A fitted model's guesses (not calculations)

At the ML-r²SCAN level, the (011) face of Pd3CrV9MgS23 [P2221, #17] shows a work function Φ of 5.49 eV.
At the ML-r²SCAN level, the (100) face of MnZr3B4 [Pmmm, #47] shows a work function Φ of 3.84 eV.